Predictions of a model fitted to DFT for known or invented materials (not simulated directly):

crystal	symmetry	system	theory	remark	result
hexagonal Al$_2$FeNi$_2$ThY$_2$	P6$_3$/mmc	-	ML-r2SCAN	without LO-TO splitting	highest phonon wavenumber at q = 0 (without LO–TO splitting) 308 1/cm
Mg2Al	P63/mmc	(0001) surface	ML-r2SCAN	-	E$_{surf}$ 0.69 J m⁻²
monoclinic Al$_9$CuMg$_4$O$_{36}$Si$_9$(120)	P2	-	ML-r2SCAN	-	ionization energy 4.64 eV
La4S3	Cmmm	-	ML-r2SCAN	-	ΔH$_f$ -2.03 eV/atom